Q: What does ML-r²SCAN give for tetragonal InLiTe₂ (P4̄2₁m, tetragonal)?
A: The electronic permittivity by r2SCAN is 6.66.

Q: What does ML-r2SCAN+U and HSE06 give for monoclinic CsCrAs₂O₇ (P2/c, monoclinic)?
A: The electronic permittivity is 3.09.

Q: What does ML-r²SCAN give for monoclinic LiSmO₂ (C2/c, monoclinic)?
A: The electronic permittivity is 3.80.

Q: What does ML-HSE06 give for monoclinic TiGe₇O₁₆ (P2/m, monoclinic)?
A: The electronic permittivity is 4.13.

Q: What does ML-HSE06 give for K3AgGeTe2Se2 (Cm)?
A: The electronic permittivity is 5.10.

Task: estimate the ML-PBEsol+U result for trigonal Li₂EuSiO₄ (P3₁21, trigonal).
Answer: electronic permittivity 3.46

Task: estimate the ML-r²SCAN result for orthorhombic Sr₂CaY₃Cl₃O₆ (Fmm2, orthorhombic).
Answer: electronic permittivity 3.40

Task: estimate the ML-HSE06 result for orthorhombic Sc₂TeSe₂ (Immm, orthorhombic).
Answer: electronic permittivity 8.6